crystal  symmetry  system  functional  remark  result
monoclinic Cd$_{2}$O$_{5}$P  C2/c  T/K = 300  ML-r²SCAN+U  -  isotopically pure lattice thermal conductivity 1.5 W/(m K)
Y2O3  P21/c  (001) surface  ML-DFT-r2SCAN  -  surface energy 1.3 J/m2
tetragonal BiCu$_{2}$RaN  P4/nmm  -  ML-r²SCAN+rVV10  -  formation energy -0.3 eV/atom
Mo(100) (Im$\bar{3}$m) contact on MgO(11$\bar{2}$0) (P6$_{3}$mc)  -  -  ML-r²SCAN+rVV10 with HSE06 band edges  this method failed a lab check  electron barrier 1.7 eV